Machine-learning estimates (not simulated directly):

an ML model of a dielectric-dependent hybrid + spin-orbit coupling predicts that La0.5Bi0.5Al0.75Sc0.25O3/Sr0.5Ba0.5TiO3 grown on Y0.5Bi0.5ScO3(001) (remark: this method failed a lab check) has an electron barrier from the first layer into the second of -1.01 eV. an ML model of a dielectric-dependent hybrid + spin-orbit coupling gives LaGa0.25Sc0.75O3/BiScO3 on PrScO3(001) (remark: this method failed a lab check) an electron barrier from the first layer into the second of -1.99 eV. an ML model of a dielectric-dependent hybrid + spin-orbit coupling gives β-Al0.25In0.25Ga1.5O3/β-Ga0.75Al1.25O3 grown on β-Al1.25In0.5Ga0.25O3(−201) (remark: this method failed a lab check) an electron barrier from the first layer into the second of 0.86 eV. an ML model of a dielectric-dependent hybrid + spin-orbit coupling predicts that Ba0.5Sr0.5TiO3/PbSn0.5Ti0.5O3 on AgTaO3(001) (remark: this method failed a lab check) has an electron barrier from the first layer into the second of 0.51 eV.